Estimated by a model fitted to DFT

SnO2, vacancy-assisted Y on Sn sites (with V_Sn), q = -5, rutile by ML-estimated HSE06 => rate-limiting migration barrier 2.82 eV
Si3N4 (P63/m), migration of interstitial iron, β-phase, charge +3 by ML-estimated HSE06 => migration barrier 0.38 eV
SiC (F-43m), interstitially diffusing Ni carrying total charge +1, 3C by ML-estimated r2SCAN => rate-limiting migration barrier 1.9 eV
ZrO2 (P21/c), Mn on interstitial sites with charge +4, monoclinic by estimated HSE06 => kinetic barrier to long-range diffusion 2.4 eV
BN (P63/mmc), Ru interstitial with charge 0, hexagonal by estimated HSE06 => migration barrier 0.37 eV
C (Fd-3m), Be migration by the interstitial mechanism, diamond-cubic, charge +2 by ML-HSE06 => rate-limiting migration barrier 1.09 eV
HfO2 (P21/c), interstitial W diffusion, monoclinic, charge +1 by ML-estimated HSE06 => activation energy for migration 3.06 eV
ZnO (P63mc), vacancy-mediated iron diffusion, wurtzite, on Zn's site, paired with a vacancy of Zn, charge -1 by ML-predicted r2SCAN => migration energy 1.08 eV
Sc2O3 (Ia-3), 0 state of Fe(i), bixbyite by estimated r2SCAN => migration barrier 0.92 eV
Al2O3 (C2/m), +5 state of Ta atom at an interstitial site, θ-phase by ML-HSE06 => activation energy for migration 2.54 eV
ZnTe, Ta interstitial carrying total charge +4, zinc-blende by ML-estimated HSE06 => migration barrier 1.62 eV
GaAs (F-43m), interstitial Sc atoms, q = +3, zinc-blende by estimated HSE06 => activation energy for migration 1.52 eV
wurtzite AlN, Ru(i) [+3] by ML-HSE06 => kinetic barrier to long-range diffusion 2.63 eV
YOF (R-3m), Fe interstitial in charge state +3, rhombohedral by ML-predicted HSE06 => migration enthalpy 2.25 eV
In2O3, W in interstitial configuration in the +3 charge state, bixbyite by ML-predicted r2SCAN => migration barrier 1.73 eV
GeO2 (P3121), N hopping via vacancies, α-quartz, on O's site, paired with a vacancy of O, charge +3 by ML-predicted r2SCAN => long-range migration barrier 2.51 eV
wurtzite BeO, interstitially diffusing Br with charge -1 by ML-estimated HSE06 => migration barrier 1.86 eV
Cu2O (Pn-3m), Pd migration by the interstitial mechanism, cuprite, charge +2 by ML-estimated r2SCAN => activation energy for migration 0.95 eV
BAs, +2 state of Ca(i), zinc-blende by surrogate r2SCAN => migration enthalpy 1.87 eV
zinc-blende AlAs, +1 state of interstitially diffusing Si by estimated r2SCAN => long-range migration barrier 1.17 eV
GaN (P63mc), +5 state of the As interstitial, wurtzite by ML-r2SCAN => hopping barrier for long-range diffusion 2.03 eV
ZrSiO4 (I41/amd), bromine migration by the vacancy mechanism, zircon-type, on O's site, paired with a vacancy of O, charge +1 by ML-r2SCAN => kinetic barrier to long-range diffusion 3.94 eV
GaSb, mobile interstitial F in the -1 charge state, zinc-blende by estimated r2SCAN => rate-limiting migration barrier 0.93 eV
rhombohedral LiTaO3, Pt_i [0] by ML-predicted HSE06 => energy barrier for diffusion (excluding formation) 1.31 eV